Within an ML model of a learned potential, amorphous Al42La27Si17Mg14 oxide is found to have a density of 3.96 g/cm³. a-Si₂₄.₉Y₆.₇Sr₂.₅Al₁.₄O₆₄.₅ was studied in an ML model of a learned potential, where its density equals 2.95 g/cm³. Within an ML model of a learned potential, amorphous Se66Y24Sr10 oxide is found to have a density of 3.99 g/cm³. amorphous Sb23As5Te50S22 was studied in an ML model of a learned potential, where its density equals 5.32 g/cm³. amorphous Sr61Si29La10 oxide was studied in an ML model of a learned potential, where its density equals 4.21 g/cm³. a-Ta₂₀.₄Si₁₁.₄Y₂.₈O₄₀.₆N₂₄.₉ was studied in an ML model of a learned potential, where its density equals 6.09 g/cm³. Within an ML model of a learned potential, amorphous Se77Sc11Ta8Y4 oxynitride with 23% N is found to have a density of 4.26 g/cm³. Within an ML model of a learned potential, amorphous As19Ge21Te60 is found to have a density of 5.24 g/cm³. Within an ML model of a learned potential, a-Al₂₁La₇.₈Si₅.₄Sc₄.₇O₆₁.₁ is found to have a density of 3.79 g/cm³. amorphous As88Y12 oxide was studied in an ML model of a learned potential, where its density equals 3.71 g/cm³. Within an ML model of a learned potential, a-Al₁₇.₃Si₁₃.₃Y₉.₇O₄₄.₈N₁₄.₉ is found to have a density of 3.50 g/cm³. amorphous aluminum-arsenic-antimony-tellurium (17 at.% Al, 24 at.% As, 29 at.% Sb and 30 at.% Te) was studied in an ML model of a learned potential, where its density equals 5.34 g/cm³. amorphous As73Mg27 oxide was studied in an ML model of a learned potential, where its density equals 3.50 g/cm³. Within an ML model of a learned potential, a-Si₂₉.₃Al₃.₄Ta₁O₆₆.₃ is found to have a density of 2.36 g/cm³. amorphous La52Si42Ti6 oxide was studied in an ML model of a learned potential, where its density equals 4.72 g/cm³. Within an ML model of a learned potential, amorphous Sr45As41Y14 oxynitride with 25% N is found to have a density of 4.42 g/cm³.